Estimated by a model fitted to DFT

- bixbyite In2O3 (Ia-3), Li_In-Si_In pair: estimated HSE06 binding energy (positive if they attract) (Li_In(+1) + Si_In(+1) → Li_In–Si_In(+2)) 0.84 eV
- polar orthorhombic HfO2 (Pca21), Li substituting for Hf paired with the V_Hf defect at nearest-neighbour distance: estimated HSE06 binding energy (positive if they attract) (Li_Hf(0) + v_Hf(0) → Li_Hf–v_Hf(0)) 1.51 eV
- rhombohedral perovskite LaAlO3, nearest-neighbour configuration of the Ca-on-La substitution and the Na_i defect: ML-HSE06 pair binding energy at total charge +2 0.22 eV
- anatase TiO2, complex of La substituting for Ti and substitutional Ga on the Ti site at nearest-neighbour separation: surrogate HSE06 binding energy (positive if they attract) (between neutral defects) 0.83 eV
- α-Al2O3 (R-3c), La at an Al site next to a W atom occupying an Al site: ML-estimated HSE06 binding energy for all-neutral constituents 0.29 eV
- alpha-quartz SiO2 (P3221), Mg at a site normally held by Si in the first coordination shell of P at a site normally held by O: ML-estimated HSE06 binding energy (positive if they attract) (Mg_Si(0) + P_O(+1) → Mg_Si–P_O(+1)) 6.07 eV
- cubic diamond (C), complex of a Li atom occupying a C site and the C vacancy: ML-estimated HSE06 reaction energy gain for Li_C(-2) + v_C(-1) → Li_C–v_C(-3) 6.01 eV
- wurtzite GaN, arsenic atom occupying a nitrogen site next to hafnium replacing a gallium atom: ML-predicted HSE06 binding energy of the +2 complex -0.53 eV